Formula  Symmetry  Case  Functional  Remark  (1+/0) thermodynamic transition level above the valence band edge [eV]
RbC4N5  P21/c  C vacancy  ML-HSE  further charges may be stable  0.90
Li4Ca2MgSi2N6  C2/m  Eu on Ca's site  ML-r²SCAN with HSE06 band edges  further charges may be stable  2.13
Sr3GeO  Pm-3m  Ge vacancy  ML-DD-RSH-CAM  further charges may be stable  0.30
AgInO(AsO4)  C2/m  Br_O  ML-HSE  further charges may be stable  1.47
V2O3(SeO4)2  C2/c  Li_i  ML-HSE  further charges may be stable  2.59
CaGaO(BO3)  Ccc2  Al_B  ML-r²SCAN with HSE06 band edges  further charges may be stable  1.20
BaMo4O8(PO4)2  I-42m  F_O  ML-r²SCAN with HSE06 band edges  further charges may be stable  1.25
TlLaSe2  R-3m  Pb_Tl  ML-HSE  further charges may be stable  1.67
Ge2B4SeO7  Cmmm  Sb on Ge's site  ML-r²SCAN with HSE06 band edges  further charges may be stable  2.24
AcAgS2  P21/c  interstitial Ag  ML-HSE  further charges may be stable  2.32
YAl3N4  Cm  Vac_Y  ML-r²SCAN with HSE06 band edges  further charges may be stable  1.48
Bi2O2Se  P-3m1  Vac_Se  ML-r²SCAN with HSE06 band edges  further charges may be stable  1.38
ZnAl2SiAs4  I-42m  Vac_As  ML-r²SCAN with HSE06 band edges  further charges may be stable  0.90
scheelite-type CaSeO4  -  C_O  ML-r²SCAN with HSE06 band edges  further charges may be stable  3.48
ordered Ga0.875Al0.125P  F-43m  Si_Al  ML-r²SCAN+rVV10 with HSE06 band edges  further charges may be stable  2.20
monoclinic double perovskite Sr2InNbO6  -  Nd_Sr  ML-HSE  further charges may be stable; 4f levels left out  4.48